Estimated by a model fitted to DFT

monoclinic HfO2, I_O-N_i pair | ML-HSE06 (remark: shallow levels aren't counted) | transition level above valence band (-2/-4) 5.65 eV
monoclinic Ga2O3, single Li interstitial directly beside C at a site normally held by Ga | ML-estimated HSE06 (remark: shallow levels aren't counted) | transition level for +3/+2 relative to the VBM 0.08 eV
wurtzite AlN, Ge on Al's site next to Sn on Al's site | estimated HSE06 (remark: shallow levels aren't counted) | energy of the +2/0 transition above the valence band top 3.91 eV
monoclinic ZrO2, Zr at an interstitial site directly beside the F-on-O substitution | ML-estimated HSE06 (remark: shallow levels aren't counted) | -1/-2 charge-state transition energy above the VBM 5.11 eV
α-Al2O3, complex of B on the Al sublattice and Ti on the Al sublattice at nearest-neighbour separation | ML-estimated HSE06 (remark: shallow levels aren't counted) | location of ε(-2/-3) above the valence band edge 7.66 eV
zinc-blende SiGe, Ag-on-Ge substitution adjacent to a vacant Si site, an ordered alloy | ML-estimated HSE06 (remark: shallow levels aren't counted) | transition level above valence band (-1/-2) 0.77 eV
rutile GeO2 in P42/mnm, complex of an extra, interstitial cobalt atom and an extra, interstitial hydrogen atom | ML-HSE06 (remark: shallow levels aren't counted) | thermodynamic charge transition level (+2/0) from the valence band 3.59 eV
diamond-cubic Ge in Fd-3m, Ti_Ge-H_i complex | surrogate HSE06 (remark: shallow levels aren't counted) | ε(+1/-1) above the valence band maximum 0.36 eV
bixbyite In2O3 in Ia-3, nearest-neighbor pair of Be at an In site and an Ag atom occupying an In site | estimated HSE06 (remark: shallow levels aren't counted) | transition level above valence band (+1/0) 0.85 eV
β-Si3N4 in P63/m, B_Si-V_Si pair | ML-HSE06 (remark: shallow levels aren't counted) | 0/-1 thermodynamic level (from VBM) 1.34 eV
silicon, interstitial H next to interstitial K | surrogate HSE06 (remark: shallow levels aren't counted) | transition level above valence band (+2/0) 0.19 eV
wurtzite GaN in P63mc, K interstitial paired with a single H interstitial at nearest-neighbour distance | estimated HSE06 (remark: shallow levels aren't counted) | +2/0 level relative to the VBM 2.3 eV
Hf0.5Zr0.5O2 in hafnia's polar orthorhombic form, with Hf and Zr in alternate (001) planes, interstitial Mn immediately neighbouring Ta on the Hf sublattice | surrogate HSE06 (remark: shallow levels aren't counted) | transition level above valence band (-2/-3) 5.21 eV
2H-WS2 in P63/mmc, Hf_W substitution next to a V_S vacancy | estimated HSE06 (remark: shallow levels aren't counted) | thermodynamic 0/-1 level above the valence band 0.13 eV
zinc-blende GaAs, Ga on As's site next to Lu on Ga's site | surrogate HSE06 (remark: shallow levels aren't counted) | transition level above valence band (-1/-2) 0.91 eV
4H-SiC in P63mc, Sc on C's site next to Se on Si's site | ML-estimated HSE06 (remark: shallow levels aren't counted) | transition level above valence band (+3/+2) 0.21 eV
wurtzite ZnO, Na at a Zn site next to an extra, interstitial Co atom | ML-predicted HSE06 (remark: shallow levels aren't counted) | +1/0 level relative to the VBM 1.85 eV
quartz (SiO2) in P3221, Nb substituting for Si complexed with interstitial vanadium | estimated HSE06 (remark: shallow levels aren't counted) | transition level above valence band (+2/+1) 3.07 eV
bulk 2H-WSe2, Ti on W's site next to a vacancy of Se | ML-predicted HSE06 (remark: shallow levels aren't counted) | -1/-2 ionization level above the VBM 0.79 eV
zinc-blende GaSb in F-43m, nearest-neighbour configuration of Sc at a site normally held by Ga and the Ga_Sb substitutional defect | surrogate HSE06 (remark: shallow levels aren't counted) | -1/-2 charge-state transition energy above the VBM 0.34 eV
fluorite CaF2, Mo on Ca's site next to interstitial Li | ML-estimated HSE06 (remark: shallow levels aren't counted) | -2/-3 thermodynamic level (from VBM) 9.4 eV
hexagonal La2O3, complex of B on the La sublattice and the Y_La substitutional defect at nearest-neighbour separation | ML-predicted HSE06 (remark: shallow levels aren't counted) | transition level for +2/+1 relative to the VBM 0.59 eV
InGaZnO4 in P2/m, single Na interstitial and a single S atom replacing O on neighbouring sites, an ordered alloy | ML-estimated HSE06 (remark: shallow levels aren't counted) | +3/+1 level relative to the VBM 0.81 eV